Surrogate-model predictions

* Al-terminated 211 MAX-structured V2AlC(0001)–K(110) interface: ML-predicted r²SCAN+rVV10 (remark: this method has passed no lab check, and failed one on pairs that react) interfacial cleavage energy 0.84 J/m^2
* YNi2(111) covered by NdZn(110): ML-predicted r²SCAN+rVV10 work of separation (WoS) 2.48 J/m^2
* RbTmO2(0001) covered by CrI3(0001): ML-predicted r²SCAN+rVV10 work of separation (WoS) 0.28 J/m^2
* TiO2(110) (brookite type)–Ti(0001) interface: ML-predicted r²SCAN+rVV10 (remark: this method failed a lab check: a work of adhesion's change between two substrates) interfacial cleavage energy 3.64 J/m^2
* TiO2(101) (rutile type)–CuZn(110) interface: ML-predicted r²SCAN+rVV10 (remark: this method failed a lab check: a work of adhesion's change between two substrates) interfacial cleavage energy 0.94 J/m^2
* Pt2Si(101) covered by La2BiO2(101): ML-predicted r²SCAN+rVV10 work of separation (WoS) 1.78 J/m^2
* Al(111) covered by MgB2(10-10): ML-predicted r²SCAN+rVV10 work of separation (WoS) 3.05 J/m^2
* SnTe(110) covered by BaPd(010): ML-predicted r²SCAN+rVV10 (remark: this method failed a lab check: work of separation) work of separation (WoS) 1.16 J/m^2
* P6/mmm MgB2(10-11) on Fd-3m LaRu2(110): ML-predicted r²SCAN+rVV10 work of separation (WoS) 3.45 J/m^2
* Cr3C(011) covered by HfRu(100): ML-predicted r²SCAN+rVV10 work of separation (WoS) 5.08 J/m^2
* Pnma CsPbBr3(010) on R-3m KLuS2(10-14): ML-predicted r²SCAN+rVV10 work of separation (WoS) 0.62 J/m^2
* orthorhombic perovskite-structured LaGaO3(120)–Ru(0001) interface: ML-predicted r²SCAN+rVV10 (remark: this method failed a lab check: a work of adhesion's change between two substrates) interfacial cleavage energy 1.71 J/m^2
* Ti2InN(0001) covered by Nb3S4(10-10): ML-predicted r²SCAN+rVV10 work of separation (WoS) 2.99 J/m^2
* PaAs(100) covered by ScPt3(111): ML-predicted r²SCAN+rVV10 work of separation (WoS) 3.2 J/m^2
* Ti2InN(10-10) covered by Al(100): ML-predicted r²SCAN+rVV10 work of separation (WoS) 1.59 J/m^2
* Lu2WO6(100) covered by Ge2ON2(110): ML-predicted r²SCAN+rVV10 work of separation (WoS) 1.63 J/m^2
* P63/mmc NbSe2(0001) on Fd-3m YNi2(111): ML-predicted r²SCAN+rVV10 work of separation (WoS) 2.63 J/m^2
* PbCl2(101) covered by CaAg(111): ML-predicted r²SCAN+rVV10 (remark: this method failed a lab check: work of separation) work of separation (WoS) 1.3 J/m^2
* P63/mcm Hf5Al3N(10-10) on Fm-3m Ir(110): ML-predicted r²SCAN+rVV10 work of separation (WoS) 5.45 J/m^2
* Pnma CoB(110) on Fm-3m LaSe(100): ML-predicted r²SCAN+rVV10 work of separation (WoS) 2.41 J/m^2
* Nb2AlC(0001) covered by ZrAl3(101): ML-predicted r²SCAN+rVV10 work of separation (WoS) 3.92 J/m^2
* FeB(001) covered by β-Co(110): ML-predicted r²SCAN+rVV10 work of separation (WoS) 4.22 J/m^2
* GdGaO3(110) covered by SrN2O6(111): ML-predicted r²SCAN+rVV10 work of separation (WoS) 1.04 J/m^2
* Sr2NI(11-20) covered by Li3Sb(111): ML-predicted r²SCAN+rVV10 work of separation (WoS) 0.74 J/m^2
* TaS2(0001) covered by PtSn(10-11): ML-predicted r²SCAN+rVV10 work of separation (WoS) 1.32 J/m^2
* SrS2(112) covered by CaS(100): ML-predicted r²SCAN+rVV10 work of separation (WoS) 0.51 J/m^2
* TiRe(100) covered by Al(100): ML-predicted r²SCAN+rVV10 work of separation (WoS) 5.12 J/m^2
* LaMg(110) covered by Cu6Sn5(001): ML-predicted r²SCAN+rVV10 work of separation (WoS) 2.21 J/m^2
* P4/mbm YB4(100) on P63/mmc Tc(0001): ML-predicted r²SCAN+rVV10 work of separation (WoS) 3.13 J/m^2
* CsO(011) covered by Cu3Al(021): ML-predicted r²SCAN+rVV10 (remark: this method failed a lab check: work of separation) work of separation (WoS) 0.49 J/m^2
* VRh3(111) covered by Ti2AlN(0001): ML-predicted r²SCAN+rVV10 work of separation (WoS) 5.45 J/m^2
* TaSi2(10-10) covered by MnIr(112): ML-predicted r²SCAN+rVV10 work of separation (WoS) 4.48 J/m^2